Within ML-DFT (r2SCAN), the (0001) FeZr6Sb2 surface (P-62m, No. 189) is found to have a γ_surf of 1.7 J m-2.
Within ML-DFT (r2SCAN), the Si(001)–ReO3 interface, with segregated Ti is found to have an interfacial energy γ of -2.9 J m-2.
Ir8In24CaSr7 (R-3m, No. 166) was studied in ML-DFT (r2SCAN), where its predicted band gap E_g equals 0.0 eV.
Within ML-r²SCAN with hybrid band edges, a Ca0.8Si0.2O1.2/Si stack (remark: a learned potential made the glass; this method failed a lab check) is found to have a conduction-band offset ΔE_c (barrier for electrons) of 1.6 eV.